Estimated by a model fitted to DFT

formula, theory, remark, W_sep [J m-2]
Ti6O(10-10) (P-31c)/VNi3(001) (I4/mmm) interface, surrogate r²SCAN+rVV10, -, 4.9
MoSe2(0001) (P6_3/mmc)/BP(111)B (F-43m) interface, surrogate r²SCAN+rVV10, -, 0.41
LaS(100) (Fm-3m)/Ca4Sb2O(001) (I4/mmm) interface, surrogate r²SCAN+rVV10, this method failed a lab check: work of separation, 0.59
BaTiF6(11-20) (R-3m)/AlInP2(100) (P-4m2) [zincblende (110)] interface, surrogate r²SCAN+rVV10, -, 0.51
Er(10-10) (P6_3/mmc)/Zr3Al3C5(0001) (P6_3/mmc) interface, surrogate r²SCAN+rVV10, -, 3.05
NiAl(110) on TiSi2(001) (C49 structure), surrogate r²SCAN+rVV10, "this method has passed no lab check, and failed one on pairs that react", 2.85
ZrIr3(100) (Pm-3m)/IrGe4(10-10) (P3_121) interface, surrogate r²SCAN+rVV10, -, 4.27
LaAlO3(11-20) (R-3c)/BiAlO3(11-20) (R3c) interface, surrogate r²SCAN+rVV10, -, 3.66
KLuS2(0001) (R-3m)/SrIn2P2(0001) (P6_3/mmc) interface, surrogate r²SCAN+rVV10, -, 0.33
HfSiS(001) (P4/nmm)/CaIn2P2(0001) (P6_3/mmc) interface, surrogate r²SCAN+rVV10, this method failed a lab check: work of separation, 0.92
LaTe(100) (Fm-3m)/Rh2P(111) (Fm-3m) interface, surrogate r²SCAN+rVV10, -, 2.1
Pnma PbCl2(100) on P4mm BaTiO3(100), surrogate r²SCAN+rVV10, -, 0.44
SnTe(110) (Fm-3m)/Na3As(0001) (P6_3/mmc) interface, surrogate r²SCAN+rVV10, -, 0.68
NiTiO3(0001) (R-3)/PbTiO3(100) (P4mm) interface, surrogate r²SCAN+rVV10, -, 1.71
WC(10-10) (P-6m2)/LaCu2(10-10) (P6/mmm) interface, surrogate r²SCAN+rVV10, -, 3.8
PaAs(100) (Fm-3m)/Cu3VSe4(100) (P-43m) interface, surrogate r²SCAN+rVV10, this method failed a lab check: work of separation, 1.13
CdF2(110) (Fm-3m)/Bi2Sn2O7(110) (Fd-3m) interface, surrogate r²SCAN+rVV10, -, 0.91
Cu(111) (Fm-3m)/MgF2(100) (P4_2/mnm) interface, surrogate r²SCAN+rVV10, this method failed a lab check: work of separation, 0.36
P63/mmc NiSb(0001) on F-43m ZnS(110), surrogate r²SCAN+rVV10, this method failed a lab check: work of separation, 1.46
Pm-3m LuPd(110) on Fm-3m ErAs(100), surrogate r²SCAN+rVV10, -, 1.7
Im-3m K(111) on Cmcm Hf3AlN(001), surrogate r²SCAN+rVV10, -, 0.82
TaB2(10-12) (P6/mmm)/SiB3(100) (Imma) interface, surrogate r²SCAN+rVV10, this method failed a lab check: work of separation, 3.92
Ta3Al2C(110) (P4_132)/Zn(10-10) (P6_3/mmc) interface, surrogate r²SCAN+rVV10, -, 3.01
Fm-3m Co(110) on Pnnm CrB4(100), surrogate r²SCAN+rVV10, -, 4.89